Estimated by a model fitted to DFT

film of B2 TiRe(100) on hexagonal CdS(10-10) / ML-predicted r2SCAN+rVV10 (remark: this method failed a lab check: work of separation) / work of separation: 2.16 J/m²
P63/mcm Hf5Al3N(0001) on I4/mcm Fe2B(101) / ML-predicted r2SCAN+rVV10 / work of separation: 4.04 J/m²
film of orthorhombic ZrSi(010) on hexagonal V2AlC(0001) / ML-predicted r2SCAN+rVV10 / work of separation: 4.49 J/m²
film of cubic Y2O3(110) on orthorhombic YAlO3(100) / ML-predicted r2SCAN+rVV10 / work of separation: 1.89 J/m²
film of tetragonal Ni3P(100) on rock-salt LiI(110) / ML-predicted r2SCAN+rVV10 (remark: this method failed a lab check: work of separation) / work of separation: 0.82 J/m²
Pnnm NiSb2(010) on I41md NbAs(103) / ML-predicted r2SCAN+rVV10 / work of separation: 1.27 J/m²
film of orthorhombic Hf3AlN(001) on trigonal GeO2(10-10) / ML-predicted r2SCAN+rVV10 (remark: this method failed a lab check: work of separation) / work of separation: 3.85 J/m²
film of rhombohedral Ni3S2(21-31) on tetragonal Ni3P(110) / ML-predicted r2SCAN+rVV10 / work of separation: 1.57 J/m²
Fm-3m Al(111) on C2/c YNbO4(22-1) / ML-predicted r2SCAN+rVV10 (remark: this method failed a lab check: work of separation) / work of separation: 0.98 J/m²
film of tetragonal Ta3B2(110) on tetragonal BaAl2Te4(100) / ML-predicted r2SCAN+rVV10 (remark: this method failed a lab check: work of separation) / work of separation: 1.91 J/m²
Ga(010) on Ta2C(01−12) (anti-CdI2 structure) / ML-predicted r2SCAN+rVV10 (remark: this method has passed no lab check, and failed one on pairs that react) / work of separation: 3.48 J/m²
Pm-3n Cr3Si(111) on P42/mnm Ti2N(210) / ML-predicted r2SCAN+rVV10 / work of separation: 4.81 J/m²
film of tetragonal NbAs(001) on α-Mg3Sb2(10-11) / ML-predicted r2SCAN+rVV10 (remark: this method failed a lab check: work of separation) / work of separation: 2.27 J/m²
film of cubic ScPd3(100) on cubic C(100) / ML-predicted r2SCAN+rVV10 (remark: this method failed a lab check: work of separation) / work of separation: 4.41 J/m²
film of D03 Fe3Al(100) on CsCl-type LiTl(110) / ML-predicted r2SCAN+rVV10 / work of separation: 1.88 J/m²
film of CsCl-type LiTl(100) on cubic GaP(100) / ML-predicted r2SCAN+rVV10 (remark: this method failed a lab check: work of separation) / work of separation: 1.4 J/m²
film of hexagonal InN(11-20) on rhombohedral CuRhO2(01-12) / ML-predicted r2SCAN+rVV10 / work of separation: 1.66 J/m²
film of scheelite-type CaZnF4(101) on trigonal MgO2H2(0001) / ML-predicted r2SCAN+rVV10 / work of separation: 0.67 J/m²
film of monoclinic Pd5B2(100) on hexagonal Cd(0001) / ML-predicted r2SCAN+rVV10 / work of separation: 2.55 J/m²
film of cubic LaRu2(100) on tetragonal MnIr(112) / ML-predicted r2SCAN+rVV10 / work of separation: 4.2 J/m²
film of trigonal La2O3(0001) on tetragonal KN3(100) / ML-predicted r2SCAN+rVV10 / work of separation: 0.68 J/m²
film of hexagonal Nb2GaC(0001) on orthorhombic FeAl6(001) / ML-predicted r2SCAN+rVV10 / work of separation: 4.05 J/m²
Mg-terminated MgB2(0001) (aluminium diboride structure) with an Al(111) overlayer / ML-predicted r2SCAN+rVV10 (remark: this method has passed no lab check, and failed one on pairs that react) / work of separation: 1.83 J/m²
I4/mcm Ta2B(001) on Pm-3m TaIr3(100) / ML-predicted r2SCAN+rVV10 / work of separation: 6.7 J/m²